Q: What does ML-HSE06 give for calcium monofluoride (P4/nmm)?
A: The predicted band gap is 0.00 eV.

Q: What does ML-HSE06 give for C$_{11}$H$_{11}$N$_3$O (P-3)?
A: The predicted band gap is 3.97 eV.

Q: What does ML-PBE0 give for Sr$_2$PbZrO$_6$ (R-3)?
A: The predicted band gap is 4.77 eV.

Task: estimate the ML-HSE06 result for YMoO$_4$H (P2$_1$/c).
Answer: predicted band gap 3.13 eV

Q: What does ML-HSE06 give for CsSnH (P21/m)?
A: The predicted band gap is 0.93 eV.

Task: estimate the ML-HSE06 result for PmTeBiO$_6$ (C2/m) (remark: 4f levels left out).
Answer: predicted band gap 3.86 eV

Q: What does ML-HSE06 give for Ca$_2$Ni$_2$Si (Fdd2)?
A: The predicted band gap is 0.00 eV.

Q: What does ML-HSE06 give for Na$_2$Sr$_6$Mn$_2$Ru$_2$O$_{17}$ (P6$_3$/mmc)?
A: The predicted band gap is 2.15 eV.

Task: estimate the ML-HSE06 result for BiInSe$_2$ (R-3m).
Answer: predicted band gap 0.00 eV

Task: estimate the ML-HSE06 result for CuPtTaO$_5$ (Pnma).
Answer: predicted band gap 1.74 eV

Task: estimate the ML-HSE06 result for RbSr$_2$In$_2$F$_{11}$ (I4/mmm).
Answer: predicted band gap 7.23 eV

Task: estimate the ML-HSE06 result for PuThMo$_{10}$Tc$_2$Se$_6$S$_{10}$ (P-1).
Answer: predicted band gap 1.01 eV

Q: What does ML-HSE06 give for CaCuNiTe$_3$ (Ama2)?
A: The predicted band gap is 0.00 eV.

Task: estimate the ML-HSE06 result for Sr$_2$YCu$_{10}$Si$_2$W$_9$ (R-3m).
Answer: predicted band gap 0.00 eV

Task: estimate the ML-HSE06 result for RhNi$_6$Au (P4/mmm).
Answer: predicted band gap 0.00 eV

Task: estimate the ML-HSE06 result for Li$_2$SrMn$_3$O$_8$ (P4$_3$32).
Answer: predicted band gap 3.58 eV

Q: What does ML-HSE06 give for Nd$_6$W$_8$Mo$_3$Te$_5$Se$_6$S$_{17}$ (P3) (remark: 4f levels left out)?
A: The predicted band gap is 1.23 eV.

Task: estimate the ML-HSE06 result for Se$_{14}$K$_{17}$N$_3$O$_4$S (P-1).
Answer: predicted band gap 1.79 eV

Task: estimate the ML-HSE06 result for Ba$_3$CaCe$_3$ZrO$_{12}$ (P-1).
Answer: predicted band gap 4.21 eV

Q: What does ML-GW (G0W0@r2SCAN) give for MoTeO$_6$ (P2$_1$/c)?
A: The predicted band gap is 3.23 eV.

Q: What does ML-HSE06 give for Sn5SeS4 (C2/m)?
A: The predicted band gap is 0.00 eV.

Q: What does ML-GW (G0W0@HSE06) give for Fe$_4$PbZnNa$_2$S$_8$ (C2)?
A: The predicted band gap is 2.08 eV.

Q: What does ML-HSE06 give for Zn$_{15}$Ge$_{16}$BiAs$_{32}$ (P-4)?
A: The predicted band gap is 0.00 eV.

Task: estimate the ML-HSE06 result for KAgHfF6 (P312).
Answer: predicted band gap 5.38 eV